Rough figures, taken from calculations and perturbed at random

Q: What does approximate HSE06 give for O on C's site next to a vacancy of Si in 3C-SiC (space group F-43m)?
A: The (0/−) charge transition level above the VBM is 1.65 eV.

Q: What does approximate HSE06 give for the Sc-Li pair (Sc_Ga–Li_Ga) in gallium mononitride?
A: The (+/0) charge transition level above the VBM is 0.75 eV.

Task: estimate the approximate HSE06 result for the H-Ti pair (Hᵢ–Ti_Ga) in β-gallium sesquioxide (space group C2/m) (remark: at or just beyond a band edge in HSE06).
Answer: (+/−) charge transition level above the VBM 4.01 eV

Task: estimate the approximate HSE06 result for the vacancy-Y pair (V_N–Y_Al) in aluminium nitride.
Answer: (3+/2+) charge transition level above the VBM 0.45 eV

Task: estimate the approximate HSE06 result for the vacancy-Al pair (V_Si–Al_Si) in elemental silicon.
Answer: (−/2−) charge transition level above the VBM 0.75 eV

Task: estimate the approximate HSE06 result for Ca on La's site next to Mg on Al's site in rhombohedral LaAlO3 (space group R-3c) (remark: the host may rearrange around Ca_La–Mg_Al(+1)).
Answer: (+/0) charge transition level above the VBM 1.13 eV

Task: estimate the approximate HSE06 result for the Ti-Al pair (Ti_Hf–Al_Hf) in ferroelectric orthorhombic hafnium(IV) oxide (remark: Al_Hf–Ti_Hf(-8) may not be converged; some electrons of Al_Hf–Ti_Hf(-8) may be the host's own).
Answer: (3−/8−) charge transition level above the VBM 6.06 eV

Q: What does approximate HSE06 give for Sn on Si's site next to interstitial Na in alpha-quartz SiO2 (space group P3221) (remark: the host may rearrange around Sn_Si–Na_i(-1))?
A: The (0/−) charge transition level above the VBM is 4.92 eV.